Machine-learning estimates for known or invented materials:

* junction between InxAl1−xAs (x = 0.4375) and Al0.0625Ga0.9375As0.5625Sb0.4375 on GaAs(110): ML-HSE06 with spin–orbit coupling (remark: this method failed a lab check) Ec(Al0.0625Ga0.9375As0.5625Sb0.4375) - Ec(In0.4375Al0.5625As) 0.07 eV
* junction between InxAl1−xP (x = 0.125) and InxGa1−xP (x = 0.4375) on GaAs(001): ML-HSE06 with spin–orbit coupling (remark: this method failed a lab check) Ec(In0.4375Ga0.5625P) - Ec(In0.125Al0.875P) 0.37 eV
* AlAs/AlAs0.8125Sb0.1875 on In0.1875Ga0.8125As(001): ML-HSE06 with spin–orbit coupling (remark: this method failed a lab check) Ec(AlAs0.8125Sb0.1875) - Ec(AlAs) 0.05 eV
* junction between InxGa1−xP (x = 0.3125) and InxGa1−xP (x = 0.6875) on In0.3125Ga0.6875P(001): ML-HSE06 with spin–orbit coupling (remark: this method failed a lab check) Ec(In0.6875Ga0.3125P) - Ec(In0.3125Ga0.6875P) -0.29 eV